Machine-learned estimates follow: all values approximate what the named method would give, and none is a calculation or measurement. Some random noise has been added.

The ML-estimated HSE06 result for the pairing energy (isolated neutral defects minus neutral pair, positive if bound) of C at a site normally held by O in the first coordination shell of substitutional P on the O site in La2O3 (P-3m1) is 1.76 eV.
For the association energy (energy released on pairing, with all species neutral) for a single H adatom captured by an empty Mo lattice site in monolayer MoTe2, the ML-estimated HSE06 value is about 0.9 eV.
Q: What is the ML-estimated HSE06 pair binding energy (energy of the isolated neutral defects minus that of the neutral pair) for B occupying one Zr site and the Cu interstitial in adjacent positions in the HfZrO4 (Pc) lattice? A: about 5.2 eV.
For the neutral-pair binding energy (positive when the pair is more stable than its separate neutral parts) of Se on the P sublattice and Cu at an interstitial site side by side in zinc-blende GaP, ML-estimated HSE06 yields about 0.2 eV.
For a defect pair in bixbyite In2O3 with Re occupying one In site next to P at a site normally held by In (remark: all defects neutral), we find the ML-estimated HSE06 defect-defect binding energy to be about -1.0 eV.
Our ML-estimated HSE06 estimate of the binding energy (energy released when two neutral defects form a neutral pair) for the nearest-neighbour configuration of an interstitial N atom and an interstitial Fe atom in rhombohedral LaAlO3 is 4.1 eV.
For the neutral complex binding energy of the 1NN complex of the Cu_i defect with the Mn interstitial in bixbyite Sc2O3, ML-estimated HSE06 yields 0.42 eV.
The ML-estimated HSE06 number for the neutral-pair binding energy (positive when the pair is more stable than its separate neutral parts) of a complex of the Mn-on-Hf substitution and an interstitial Ag atom at nearest-neighbour separation in monoclinic HfO2 is 5.2 eV.
The pair stabilization energy (energy saved by combining two neutral defects into a neutral complex) obtained with ML-estimated HSE06 for a defect pair in rock-salt MgO with the Ti_i defect next to the Al_i defect is 2.81 eV.
The ML-estimated HSE06 prediction for the pair binding energy (energy of the isolated neutral defects minus that of the neutral pair) of the nearest-neighbour pair of a vacancy left by a missing Mo atom and one Cu atom in an interstitial position in bulk 2H-MoS2 is about 2.6 eV.
ML-estimated HSE06 puts the defect-pair binding energy for an empty Sb lattice site as a nearest neighbour of S occupying one Sb site in zinc-blende GaSb (remark: all defects neutral) at about 1.5 eV.
Estimated binding energy for a complex of substitutional Pt on the Te site and a single Te vacancy at nearest-neighbour separation in monolayer MoTe2 (remark: all defects neutral) (ML-estimated HSE06): about 0.95 eV.
For reference, the ML-estimated HSE06 pair dissociation energy (energy needed to split the neutral pair into isolated neutral defects) for one Ag atom in place of a host Be atom and the Ta_i defect in adjacent positions in the BeO lattice is about 6.60 eV.
Based on ML-estimated HSE06, the defect-pair binding energy for the nearest-neighbour configuration of the Pt_i defect and an extra Sc atom between lattice sites in ZnTe (remark: all defects neutral) is estimated at 1.5 eV.
The ML-estimated HSE06 pair binding strength (energy by which the neutral pair lies below its separate neutral constituents) for the O_Te substitutional defect adjacent to Mg occupying one Zn site in zinc-blende ZnTe is about 1.28 eV.
Applied to substitutional P on the O site directly beside Y substituting for Ge in GeO2 (P3121), ML-estimated HSE06 gives the pair binding energy (energy of the isolated neutral defects minus that of the neutral pair) as 2.97 eV.
